Surrogate-model predictions

According to surrogate r2SCAN+rVV10, the MgBe₂N₂(0001)/TlInS₂(101̄2) interface has a work of separation of 0.37 J/m².

At the surrogate r2SCAN+rVV10 level, the V₂AlC(101̄0)/RbI(110) interface (remark: this method failed a lab check: work of separation) shows a work of separation of 0.31 J/m².

At the surrogate r2SCAN+rVV10 level, Zn(0001) on top of C-terminated W₂C(110) (remark: this method has passed no lab check, and failed one on pairs that react) shows a work of separation of 1.96 J/m².

At the surrogate r2SCAN+rVV10 level, the HfSiS(001)/NaBr(100) interface (remark: this method failed a lab check: work of separation) shows a work of separation of 0.22 J/m².

According to surrogate r2SCAN+rVV10, P63/mmc Mg(0001) on I41/amd ScVO4(101) (remark: this method failed a lab check: work of separation) has a work of separation of 1.1 J/m².

At the surrogate r2SCAN+rVV10 level, Sr(001) on HfO2(001) (tetragonal zirconia structure) (remark: this method failed a lab check: a work of adhesion's change between two substrates) shows a work of separation of 1.15 J/m².

According to surrogate r2SCAN+rVV10, Fd-3m Bi2Ru2O7(111) on P-3m1 ZrTe2(0001) has a work of separation of 0.44 J/m².

At the surrogate r2SCAN+rVV10 level, the Ru(0001)/Cr₂AlC(0001) interface shows a work of separation of 5.97 J/m².

At the surrogate r2SCAN+rVV10 level, La(111) on top of HfSi₂(101) (remark: this method has passed no lab check, and failed one on pairs that react) shows a work of separation of 2.7 J/m².

At the surrogate r2SCAN+rVV10 level, the TaTe₄(100)/Pt₂Si(101) interface shows a work of separation of 1.14 J/m².

According to surrogate r2SCAN+rVV10, the LaCuO₃(011̄2)/YB₂(112̄0) interface has a work of separation of 5.82 J/m².

At the surrogate r2SCAN+rVV10 level, the Mg(101̄0)/WTe₂(001) interface shows a work of separation of 0.57 J/m².